Estimated by a model fitted to DFT

anatase (titanium dioxide), $\mathrm{N_{O}}$-$\mathrm{Zn_{Ti}}$ pair | ML-HSE06 | binding energy (positive if they attract) (between neutral defects) 3.23 eV
θ-Al2O3 in C2/m, Ga on Al's site next to P on O's site | estimated HSE06 | binding energy (positive if they attract) (Ga_Al(0) + P_O(+4) → Ga_Al–P_O(+4)) 0.32 eV
nickel monosilicide in Pnma, Si-vacancy-assisted migration of Si-site Br, orthorhombic | ML-predicted r2SCAN | migration barrier 1.65 eV
CuAu-I ordered InGaAs2 in P-4m2, Hf on Ga's site next to W on In's site, an ordered alloy | surrogate HSE06 | binding energy (positive if they attract) (Hf_Ga(+1) + W_In(+1) → Hf_Ga–W_In(+2)) -0.1 eV
C in Fd-3m, interstitial Li next to interstitial vanadium (V, which isn't a vacancy) | ML-predicted HSE06 (remark: shallow levels aren't counted) | transition level below conduction band (+3/+2) 4.49 eV
Ru in P63/mmc, Y migration by the vacancy mechanism, hcp, on Ru's site, paired with a vacancy of Ru | ML-r2SCAN | migration barrier 2.53 eV
OZn, defect pair of boron substituting for zinc and boron substituting for zinc | estimated HSE06 | binding energy (positive if they attract) (Fermi level at the conduction band's bottom) -0.13 eV
h-BN in P63/mmc, Al on B's site next to Ca on B's site | surrogate HSE06 (remark: shallow levels aren't counted) | transition level above valence band (0/-1) 2.41 eV
gallium arsenide, $\mathrm{P_{Ga}}$-$\mathrm{V_{Ga}}$ pair | ML-predicted HSE06 (remark: shallow levels aren't counted) | transition level above valence band (0/-1) 0.28 eV
silicon, $\mathrm{Pt_{Si}}$-$\mathrm{Si_{i}}$ pair | estimated HSE06 (remark: shallow levels aren't counted) | transition level below conduction band (0/-1) 0.21 eV
cubic boron arsenide in F$\bar{4}$3m, $\mathrm{Al_{B}}$-$\mathrm{Cl_{i}}$ pair | ML-predicted HSE06 (remark: shallow levels aren't counted) | transition level above valence band (+1/0) 0.93 eV
molybdenite (molybdenum disulfide) in P6$_3$/mmc, $\mathrm{Cl_{S}}$-$\mathrm{Sc_{Mo}}$ pair | ML-predicted HSE06 | binding energy (positive if they attract) (Fermi level at the valence band's top) 1.02 eV
germanium, $\mathrm{Bi_{Ge}}$-$\mathrm{V_{Ge}}$ pair | surrogate HSE06 | binding energy (positive if they attract) (Bi_Ge(+1) + v_Ge(-2) → Bi_Ge–v_Ge(-1)) 1.48 eV
MgO in Fm-3m, Nb on Mg's site next to Zr on Mg's site | surrogate HSE06 | binding energy (positive if they attract) (Fermi level at the valence band's top) -4.13 eV
2H-tungsten diselenide, $\mathrm{Mo_{W}}$-$\mathrm{Nb_{W}}$ pair | estimated HSE06 | binding energy (positive if they attract) (Fermi level at the conduction band's bottom) -0.17 eV
SiC in P63mc, Ti migration by the vacancy mechanism, 4H, on Si's site, paired with a vacancy of Si, charge -2 | ML-r2SCAN | migration barrier 3.71 eV
zinc-blende InP in F-43m, Cu on In's site next to interstitial N | surrogate HSE06 (remark: shallow levels aren't counted) | transition level above valence band (0/-1) 0.28 eV
alpha-quartz germanium dioxide in P3$_1$21, $\mathrm{F_{O}}$-$\mathrm{Ni_{i}}$ pair | ML-estimated HSE06 (remark: shallow levels aren't counted) | transition level above valence band (+1/-1) 4.21 eV
monoclinic HfO2 in P21/c, Cu on Hf's site next to interstitial Li | surrogate HSE06 (remark: shallow levels aren't counted) | transition level above valence band (-1/-2) 2.74 eV
aluminum nitride, $\mathrm{B_{Al}}$-$\mathrm{O_{i}}$ pair | ML-HSE06 | binding energy (positive if they attract) (B_Al(0) + O_i(-2) → B_Al–O_i(-2)) 0.39 eV
sinoite (disilicon dinitride oxide), $\mathrm{Li_{i}}$-$\mathrm{N_{i}}$ pair | ML-HSE06 (remark: shallow levels aren't counted) | transition level above valence band (+1/0) 1.65 eV
rutile tin dioxide in P4$_2$/mnm, $\mathrm{Na_{Sn}}$-$\mathrm{Se_{O}}$ pair | estimated HSE06 | binding energy (positive if they attract) (Na_Sn(-1) + Se_O(0) → Na_Sn–Se_O(-1)) 2.81 eV
beta-silicon nitride, $\mathrm{Ga_{N}}$-$\mathrm{Hf_{Si}}$ pair | estimated HSE06 (remark: shallow levels aren't counted) | transition level above valence band (+5/+4) 0.06 eV
monoclinic gallium oxide, $\mathrm{Ca_{Ga}}$-$\mathrm{N_{i}}$ pair | estimated HSE06 | binding energy (positive if they attract) (Ca_Ga(-1) + N_i(+2) → Ca_Ga–N_i(+1)) 1.13 eV